## monoclinic Rh2Pb2Sb (rhodium lead antimonide) in P21/m
ML-r2SCAN meta-GGA results
absorptive part ε2 of the complex permittivity for 633 nm light: 19.8

## hexagonal Pt4CuSb3 (platinum copper antimonide) in P63/mmc
ML-r2SCAN meta-GGA results
absorptive part ε2 of the complex permittivity for 633 nm light: 17.1